Values estimated by a neural network for real and hypothetical materials.

Calculations on NaTaO₃/PbGeO₃, coherently strained to (001)-oriented BaZrO₃ with an ML model of a dielectric-dependent hybrid with spin–orbit coupling (remark: this method failed a lab check) yield a hole barrier from the first layer into the second of -0.6 eV.
Calculations on Sr₀.₅Pb₀.₅Zr₀.₇₅Ti₀.₂₅O₃/LaLuO₃, coherently strained to (001)-oriented PbHfO₃ with an ML model of a dielectric-dependent hybrid with spin–orbit coupling (remark: this method failed a lab check) yield a hole barrier from the first layer into the second of 0.4 eV.
Calculations on LaGaₓSc₁₋ₓO₃ (x = 0.75)/K₀.₅Ag₀.₅Nb₀.₇₅Sb₀.₂₅O₃, coherently strained to (001)-oriented AgNbO₃ with an ML model of a dielectric-dependent hybrid with spin–orbit coupling (remark: this method failed a lab check) yield a hole barrier from the first layer into the second of -0.2 eV.
Calculations on SrHfₓGe₁₋ₓO₃ (x = 0.25)/SrZrₓTi₁₋ₓO₃ (x = 0.25), coherently strained to (001)-oriented KSbO₃ with an ML model of a dielectric-dependent hybrid with spin–orbit coupling (remark: this method failed a lab check) yield a hole barrier from the first layer into the second of 0.0 eV.
Calculations on β-Al0.5Ga1.5O3/β-Al1.5In0.5O3 on β-Al0.75Ga1.25O3(−201) with an ML model of a dielectric-dependent hybrid with spin–orbit coupling (remark: this method failed a lab check) yield a hole barrier from the first layer into the second of 0.0 eV.
Calculations on β-AlInₓGa₁₋ₓO₃ (x = 0.25)/β-(InₓGa₁₋ₓ)₂O₃ (x = 0.25), coherently strained to (010)-oriented β-Al₀.₇₅Ga₁.₂₅O₃ with an ML model of a dielectric-dependent hybrid with spin–orbit coupling (remark: this method failed a lab check) yield a hole barrier from the first layer into the second of -0.2 eV.
Calculations on β-(InₓGa₁₋ₓ)₂O₃ (x = 0.125)/β-Al₀.₂₅In₀.₂₅Ga₁.₅O₃, coherently strained to (2̄01)-oriented β-Al₁.₅In₀.₅O₃ with an ML model of a dielectric-dependent hybrid with spin–orbit coupling (remark: this method failed a lab check) yield a hole barrier from the first layer into the second of 0.0 eV.
With an ML model of a dielectric-dependent hybrid with spin–orbit coupling, we obtain for β-(AlₓGa₁₋ₓ)₂O₃ (x = 0.375)/β-AlInₓGa₁₋ₓO₃ (x = 0.5), coherently strained to (001)-oriented β-AlIn₀.₅Ga₀.₅O₃ (remark: this method failed a lab check) a hole barrier from the first layer into the second of 0.0 eV.
With an ML model of a dielectric-dependent hybrid with spin–orbit coupling, we obtain for PbSnO₃/LaScₓLu₁₋ₓO₃ (x = 0.5), coherently strained to (001)-oriented KTa₀.₂₅Nb₀.₇₅O₃ (remark: this method failed a lab check) a hole barrier from the first layer into the second of 0.1 eV.
With an ML model of a dielectric-dependent hybrid with spin–orbit coupling, we obtain for PbTiO₃/K₀.₅Ag₀.₅Ta₀.₇₅Sb₀.₂₅O₃, coherently strained to (001)-oriented AgNbO₃ (remark: this method failed a lab check) a hole barrier from the first layer into the second of 1.1 eV.
With an ML model of a dielectric-dependent hybrid with spin–orbit coupling, we obtain for β-Al0.75Ga1.25O3/β-Al0.5In0.25Ga1.25O3 on β-Al0.25In0.25Ga1.5O3(−201) (remark: this method failed a lab check) a hole barrier from the first layer into the second of -0.2 eV.
Calculations on β-AlGaO₃/β-(InₓGa₁₋ₓ)₂O₃ (x = 0.125), coherently strained to (2̄01)-oriented β-Al₀.₅Ga₁.₅O₃ with an ML model of a dielectric-dependent hybrid with spin–orbit coupling (remark: this method failed a lab check) yield a hole barrier from the first layer into the second of -0.4 eV.
With an ML model of a dielectric-dependent hybrid with spin–orbit coupling, we obtain for β-AlₓIn₁₋ₓGaO₃ (x = 0.75)/β-AlGaO₃, coherently strained to (001)-oriented β-Al₁.₂₅Ga₀.₇₅O₃ (remark: this method failed a lab check) a hole barrier from the first layer into the second of 0.2 eV.
Calculations on SrZrₓHf₁₋ₓO₃ (x = 0.25)/KTaO₃, coherently strained to (001)-oriented SrHf₀.₇₅Sn₀.₂₅O₃ with an ML model of a dielectric-dependent hybrid with spin–orbit coupling (remark: this method failed a lab check) yield a hole barrier from the first layer into the second of -0.5 eV.
With an ML model of a dielectric-dependent hybrid with spin–orbit coupling, we obtain for BaZrₓTi₁₋ₓO₃ (x = 0.75)/SrSnO₃, coherently strained to (001)-oriented La₀.₅Bi₀.₅ScO₃ (remark: this method failed a lab check) a hole barrier from the first layer into the second of 0.4 eV.
With an ML model of a dielectric-dependent hybrid with spin–orbit coupling, we obtain for KNbO₃/NaTaₓSb₁₋ₓO₃ (x = 0.5), coherently strained to (001)-oriented Sr₀.₅Pb₀.₅HfO₃ (remark: this method failed a lab check) a hole barrier from the first layer into the second of 0.6 eV.
Calculations on Ba0.5Pb0.5TiO3/BaTiO3 on Sr0.5Ca0.5HfO3(001) with an ML model of a dielectric-dependent hybrid with spin–orbit coupling (remark: this method failed a lab check) yield a hole barrier from the first layer into the second of 0.5 eV.
With an ML model of a dielectric-dependent hybrid with spin–orbit coupling, we obtain for SrₓPb₁₋ₓSnO₃ (x = 0.5)/BaₓSr₁₋ₓHfO₃ (x = 0.5), coherently strained to (001)-oriented SrHf₀.₅Ge₀.₅O₃ (remark: this method failed a lab check) a hole barrier from the first layer into the second of 0.9 eV.
With an ML model of a dielectric-dependent hybrid with spin–orbit coupling, we obtain for SrTiO₃/Ca₀.₅Pb₀.₅Sn₀.₇₅Ge₀.₂₅O₃, coherently strained to (001)-oriented SrTiO₃ (remark: this method failed a lab check) a hole barrier from the first layer into the second of -0.6 eV.
With an ML model of a dielectric-dependent hybrid with spin–orbit coupling, we obtain for β-(InₓGa₁₋ₓ)₂O₃ (x = 0.125)/β-AlGaO₃, coherently strained to (001)-oriented β-AlIn₀.₅Ga₀.₅O₃ (remark: this method failed a lab check) a hole barrier from the first layer into the second of 0.1 eV.
With an ML model of a dielectric-dependent hybrid with spin–orbit coupling, we obtain for β-(AlₓGa₁₋ₓ)₂O₃ (x = 0.375)/β-Al₀.₅In₀.₂₅Ga₁.₂₅O₃, coherently strained to (001)-oriented β-Al₁.₂₅Ga₀.₇₅O₃ (remark: this method failed a lab check) a hole barrier from the first layer into the second of -0.2 eV.
With an ML model of a dielectric-dependent hybrid with spin–orbit coupling, we obtain for KₓAg₁₋ₓNbO₃ (x = 0.5)/CaSnO₃, coherently strained to (001)-oriented SrTiO₃ (remark: this method failed a lab check) a hole barrier from the first layer into the second of 1.3 eV.
Calculations on BaₓPb₁₋ₓTiO₃ (x = 0.5)/NaSbO₃, coherently strained to (001)-oriented BaTiO₃ with an ML model of a dielectric-dependent hybrid with spin–orbit coupling (remark: this method failed a lab check) yield a hole barrier from the first layer into the second of 1.5 eV.
With an ML model of a dielectric-dependent hybrid with spin–orbit coupling, we obtain for LaAlₓLu₁₋ₓO₃ (x = 0.25)/LaScO₃, coherently strained to (001)-oriented NdScO₃ (remark: this method failed a lab check) a hole barrier from the first layer into the second of 0.5 eV.
With an ML model of a dielectric-dependent hybrid with spin–orbit coupling, we obtain for LaScO₃/PbZrₓHf₁₋ₓO₃ (x = 0.5), coherently strained to (001)-oriented KTaO₃ (remark: this method failed a lab check) a hole barrier from the first layer into the second of -0.7 eV.
Calculations on LaAlO₃/KNbO₃, coherently strained to (001)-oriented AgSbO₃ with an ML model of a dielectric-dependent hybrid with spin–orbit coupling (remark: this method failed a lab check) yield a hole barrier from the first layer into the second of 0.1 eV.
Calculations on β-Al0.25In0.5Ga1.25O3/β-Al1.25In0.25Ga0.5O3 on β-In0.25Ga1.75O3(001) with an ML model of a dielectric-dependent hybrid with spin–orbit coupling (remark: this method failed a lab check) yield a hole barrier from the first layer into the second of 0.3 eV.
With an ML model of a dielectric-dependent hybrid with spin–orbit coupling, we obtain for β-Al₀.₅In₀.₂₅Ga₁.₂₅O₃/β-(AlₓGa₁₋ₓ)₂O₃ (x = 0.25), coherently strained to (001)-oriented β-Al₁.₂₅In₀.₂₅Ga₀.₅O₃ (remark: this method failed a lab check) a hole barrier from the first layer into the second of 0.1 eV.
Calculations on LaInO₃/La₀.₅Bi₀.₅In₀.₅Y₀.₅O₃, coherently strained to (001)-oriented Ba₀.₅Sr₀.₅HfO₃ with an ML model of a dielectric-dependent hybrid with spin–orbit coupling (remark: this method failed a lab check) yield a hole barrier from the first layer into the second of -0.5 eV.
Calculations on LaScₓLu₁₋ₓO₃ (x = 0.25)/KTaₓNb₁₋ₓO₃ (x = 0.75), coherently strained to (001)-oriented La₀.₅Y₀.₅ScO₃ with an ML model of a dielectric-dependent hybrid with spin–orbit coupling (remark: this method failed a lab check) yield a hole barrier from the first layer into the second of 0.3 eV.
With an ML model of a dielectric-dependent hybrid with spin–orbit coupling, we obtain for CaSnO₃/LaGaO₃, coherently strained to (001)-oriented LSAT (remark: this method failed a lab check) a hole barrier from the first layer into the second of -0.6 eV.
Calculations on SrHfₓTi₁₋ₓO₃ (x = 0.5)/KNbO₃, coherently strained to (001)-oriented LaAl₀.₇₅Sc₀.₂₅O₃ with an ML model of a dielectric-dependent hybrid with spin–orbit coupling (remark: this method failed a lab check) yield a hole barrier from the first layer into the second of -0.1 eV.